amorphous 73BaO–27ZrO2 (mol%) by ML-r²SCAN+rVV10 (remark: a learned potential made the glass) => Young's modulus 48.5 GPa